formula; space group; case; functional; result
tantalum nitride (TaN); Fm-3m, #225; (100)-oriented surface; ML-r2SCAN; E_ads(H) from r2SCAN -0.53 eV
Y5Hf5Te12Se(10-10); P-3m1, #164; -; ML-RPBE; DFT-RPBE adsorption energy E_ads of H -0.79 eV
yttrium metaborate (YB3O6); P2_1, #4; (201)-oriented surface; ML-r2SCAN; ΔE_OOH* (r2SCAN) 4.19 eV
intermetallic ScNiCu4(100); F-43m, #216; -; ML-RPBE; DFT-RPBE adsorption energy E_ads of O -1.23 eV
intermetallic Cu7Au(311); Fm-3m, #225; -; ML-RPBE; RPBE adsorption energy of CO -0.69 eV
PmAs2Al2(112); I4/mmm, #139; -; ML-RPBE; DFT-RPBE adsorption energy E_ads of N -0.37 eV
iron chromium germanide Fe2Cr3Ge; P-3m1, #164; (0001)-oriented surface; ML-r2SCAN; ΔE_NH3* (r2SCAN) -1.07 eV
Au5In6; C2/m; (10-1) surface; ML-RPBE; RPBE adsorption energy of OH 0.04 eV